Output of a DFT surrogate for materials that may not exist:

Sb0.47Se0.23S0.3 glass by ML-r2SCAN meta-GGA (remark: a learned potential made the glass) → static dielectric constant 25.6
PtCuF6 (Cmmm), Cu-site vacancy, at the allowed chemical potentials that minimize its formation energy by ML-r2SCAN with HSE06 band edges (remark: further charges may be stable) → formation energy with Fermi level in mid gap 1.33 eV
Ga7Cu3 (321) (Im-3m) by an ML model of the study of adsorption in HSE06 (starting from r2SCAN+rVV10's structures) → adsorption energy of O by HSE06 0.19 eV
Mg(0001)–orthorhombic perovskite-structured CaTiO3(001) interface by ML-r2SCAN+rVV10 with HSE06 band edges → electron barrier -0.03 eV
Se0.34O0.66 glass by ML-r2SCAN+D3 (remark: a learned potential made the glass) → formation energy -1.21 eV/atom
La2UN4 (Pbam), N on La's site by ML-HSE06 hybrid DFT (remark: further charges may be stable) → transition level above valence band (0/-1) 1.32 eV
HfSi3 on SiO2 by ML-r2SCAN meta-GGA (remark: a learned potential made the glass) → unrelaxed work of separation 0.62 J/m²
Al5Dy3O12 garnet by ML-r2SCANh → electronic permittivity 3.35